Surrogate-model predictions

monoclinic HfO2, interstitial Cr next to interstitial Cu by ML-HSE06 -> binding energy (Fermi level at the host's own trapped hole's level) -1.81 eV
4H-SiC, one Ga atom in place of a host C atom adjacent to substitutional P on the C site by estimated HSE06 -> energy gain upon Ga_C(0) + P_C(+1) → Ga_C–P_C(+1) 0.11 eV
α-GaN, Mn_Ga substitution paired with interstitial Cu by surrogate HSE06 -> pair binding energy (Mn_Ga(0) + Cu_i(+1) → Mn_Ga–Cu_i(+1)) 0.84 eV
silicon, In on Si's site next to Mo on Si's site by ML-predicted HSE06 -> neutral binding energy 1.6 eV